A fitted model's guesses (not calculations).

When amorphous Si43Y41Al9Sc7 oxide is calculated with an ML model of a learned potential, the density ρ is 3.73 g/cc. We ran ML-DFT-r2SCAN on thorium monocarbide (space group C2/m) and found that its resistivity ρ at 300 K is 68 μΩ cm. We ran ML-r2SCAN with HSE06 band edges on a PdZn contact on AlN(0001) (remark: this method failed a lab check) and found that its Ec − EF at the interface is 2.74 eV. We ran ML-r2SCAN+rVV10 with HSE06 band edges on P63/mmc Ti2AlN(0001) on P-3m1 CaZn2As2(0001), fit 2 (remark: this method failed a lab check) and found that its Ec − EF at the interface is 0.49 eV. When TlGaI4 (space group P21/c) is calculated with ML-DFT-HSE06, the estimated band gap is 3.46 eV. When triclinic In4Sn3O12(001) covered by antiperovskite Na3OCl(110) is calculated with ML-r2SCAN+rVV10 (remark: this method failed a lab check), the ideal work of separation (W_sep) is 1.35 J/m². We ran ML-DFT-HSE06 on a N dopant on an O site (NO) in TiCaTeO6 (space group P312) (remark: further charges may be stable) and found that its (0/1-) acceptor level above the valence band is 2.57 eV. When Ga3CoO6 (space group R32) is calculated with ML-r2SCAN, quasi-harmonic to first order, the r2SCAN-calculated average linear thermal expansivity at T = 300 K is 6.3 ×10⁻⁶ K⁻¹. When the ZrGa2Se5(001) surface (space group Pnma) (from the bulk band edges) is calculated with ML-DFT-r2SCAN, the E_vac − E_VBM is 5.91 eV. When the junction between In0.1875Al0.0625Ga0.75Sb and Hg0.125Mg0.875S, pseudomorphic on GaAs(001) is calculated with ML-HSE06+SOC (remark: this method failed a lab check), the valence band offset Ev(In0.1875Al0.0625Ga0.75Sb) − Ev(Hg0.125Mg0.875S) is 2.54 eV. We ran ML-DFT-HSE06 on the (02-21) surface of Mg16Sn15GeO48 (space group R3) (from the bulk band edges) and found that its E_vac − E_VBM is 8.23 eV. We ran ML-r2SCAN+rVV10 on R-3m SrSn2As2(0001) on Cmcm CaSO4(001) (remark: this method failed a lab check) and found that its ideal work of separation (W_sep) is 0.25 J/m². We ran ML-DFT-r2SCAN on a neutral Hf vacancy (VHf) in barium hexafluorohafnate (space group P21/c) (Hf-rich regime) and found that its formation energy is 16.49 eV. We ran ML-DFT-r2SCAN on Ta5Si3N (space group P63/mcm) and found that its E_form is -0.75 eV/atom. We ran ML-DFT-r2SCAN on Pd2Sn15Ni7La7Sr (space group Cmcm) and found that its plasma energy ħω_p is 2.65 eV. When the junction between KTaO3 and PbHf0.5Sn0.5O3, pseudomorphic on PrScO3(001) is calculated with an ML model of a dielectric-dependent hybrid+SOC (remark: this method failed a lab check), the conduction band offset Ec(PbHf0.5Sn0.5O3) − Ec(KTaO3) is 0.34 eV. We ran ML-DFT-HSE06 on melt-quenched amorphous As0.31Te0.69 (remark: a learned potential made the glass) and found that its estimated bandgap without tail states is 1.25 eV. We ran ML-HSE06+SOC on the junction between Si0.8125Ge0.1875 and Si0.25Ge0.75, pseudomorphic on Ge0.875Sn0.125(001) (remark: this method failed a lab check) and found that its valence band offset Ev(Si0.8125Ge0.1875) − Ev(Si0.25Ge0.75) is -0.25 eV. When ordered Hf0.5Ti0.5Cl3 (space group R-3m) is calculated with ML-r2SCAN+U and HSE06, the static relative permittivity is 5.33. When Ba2GaB2O6 (space group C2/m) is calculated with ML-DFT-r2SCAN, the effective mass (holes) is 3.5 m₀. When BaLiN (space group P4/nmm) is calculated with ML-DFT-HSE06, the estimated band gap is 0.99 eV. We ran ML-DFT-r2SCAN on Pd6Ge2Se3S (space group C2/m) and found that its plasma energy ħω_p is 2.94 eV. We ran ML-r2SCAN+rVV10 with HSE06 band edges on the hexagonal AlB2(10-11)/monoclinic BiVO4(11-1) interface (remark: this method failed a lab check) and found that its Ec − EF at the interface is 0.38 eV. When PdC4N2H6Br2 (space group C2/c) is calculated with ML-DFT-HSE06, the estimated band gap is 3.28 eV. When amorphous Pt71B23Zr6 is calculated with ML-DFT-r2SCAN (remark: a learned potential made the glass; the modulus is about 15% above a fully relaxed glass's), the Young's modulus is 117 GPa. When Cu2CdSiNi2S2 (space group Fmm2) is calculated with ML-DFT-r2SCAN (remark: without LO-TO splitting), the top zone-centre optical mode is 438 cm-1. When Sn on Se's site in Te4P4SeO (space group R-3m) is calculated with an ML model of the study of a defect (r2SCAN+rVV10, against HSE06's band edges) (remark: further charges may be stable), the defect formation energy at mid-gap under the most favorable growth conditions is 1.64 eV. When Mn4Si2Ni5Ge3 (space group P6/mmm) is calculated with ML-DFT-r2SCAN, the G-modulus is 71 GPa. We ran ML-r2SCAN+rVV10 on amorphous Hf54Fe23Ba15La8 oxide (remark: a learned potential made the glass) and found that its Young's modulus is 98 GPa. When ZrC on 6H-SiC(000-1) is calculated with ML-DFT-r2SCAN, the γ_int is 1.96 J/m². When Ca12Fe3Co6Pd2Ru (space group I4/mmm) is calculated with ML-DFT-r2SCAN, the K0 is 43.6 GPa. When the corundum-type Ga2O3(0001)/Rh(111) interface is calculated with ML-r2SCAN+rVV10 with HSE06 band edges, the Ec − EF at the interface is 2.14 eV.